Surrogate-model predictions for possibly hypothetical materials (not simulated directly).

We ran ML-r2SCAN on Ga6Rh4Ca (P-6m2) and found that its bulk modulus is 132 GPa.

When amorphous Si0.43Sr0.37Mg0.2OxNy (N/(N+O) = 0.23) is calculated with ML-r2SCAN (remark: a learned potential made the glass), the estimated bandgap energy with band tails included is 2.96 eV.

We ran ML-HSE06 on a Ge interstitial in Ba2GeTe4 (P2_1/m) (remark: further charges may be stable) and found that its trap level Et − Ev (0/-) is 0.94 eV.

When InAuSr4 (C2/c) is calculated with ML-r2SCAN, the intrinsic resistivity at 300 K is 82 micro-ohm cm.